Estimated by a model fitted to DFT

With ML-predicted HSE06, we obtain for a pair made of Br substituting for O and Re substituting for Hf in orthorhombic hafnia (space group Pca21) an Eb for EF at midgap (positive = bound) of 0.14 eV. Calculations on a vacancy of Si next to interstitial K in 4H-SiC (space group P63mc) with ML-predicted HSE06 (remark: shallow levels aren't counted) yield a (2-/3-) charge transition level above the VBM of 2.58 eV.